Estimates, from a fitted model

Columns: ML-estimated θ_D [kelvin]; ML-estimated fusion temperature [K]; ML-estimated Vickers hardness [GPa]; ML-estimated bulk modulus [GPa]
MnN2Ta5, 351 2441 12.5 280
K2Si3, 304 974 2.42 25
P0.8Si0.2, 405 1020 6.3 44
BiSi2, 247 859 3.86 57
Al4Ge6Mg6Mn, 340 1017 4.03 66
LaNi4Sn, 285 1452 5.9 120
GaHfNb, 297 2014 7.5 150
Bi5In4Sr5, 147 1052 1.40 33
Lu0.89Sc0.11MnSi (space group Pnma), 347 1746 7.6 110
Mn0.5Pt3.5, 256 1855 1.65 250
Dy3PrS6, 283 1917 3.35 79
Mo5P1.8B1.2, 488 2210 14.3 280
BaHHf4, 189 1556 3.16 64
La0.75Ce0.25Tl0.4Te2, 163 1425 1.64 40
AlNb3Te, 274 1812 6.7 110
Al4PrRhSn2, 318 1413 4.48 90
Cu4TeY, 263 1363 3.77 90
GdPb13, 110 649 0.57 42
CCr2O, 639 1927 13.9 210
Al5CoLu, 494 1588 5.7 100
TbB2C, 611 2635 11.6 160
Fe2S3, 376 1193 3.01 62
Lu0.47Sc0.53MnSi, 395 1723 7.6 110
Ca0.9Sr0.1Pd3P, 236 1454 4.61 120
In9Pt4Y11, 251 1632 4.01 80
Co7La2, 239 1333 3.90 100
Ir0.58Rh0.072Ni0.288Se2, 238 1297 3.50 90
Nb20.4Ge3.9Os2.85W2.85, 375 2316 9.4 220
Ca5In4Bi5, 160 1001 1.43 37
Co12Sb7Y2, 338 1462 7.0 130
BaCo0.1Fe1.9Se3, 198 1331 1.64 34
Ag4B7Bi6, 195 841 3.17 62